At the ML-r²SCAN+rVV10 level, Ac2RhN3 (space group No. 15) shows a shear modulus of 57 GPa.
At the ML-r2SCAN level, InAs (001) contacted by NiB shows an interfacial energy of 0.98 J/m2.
At the ML-HSE06 with spin–orbit coupling level, Ge/Al0.375Ga0.625As on GaP(001) (remark: this method failed a lab check) shows a valence band offset Ev(Ge) − Ev(Al0.375Ga0.625As) of 0.87 eV.
At the ML-r²SCAN+U level, a neutral O vacancy in La2MnTiO6 (space group P21/c) (O-rich) shows a formation energy of 6.29 eV.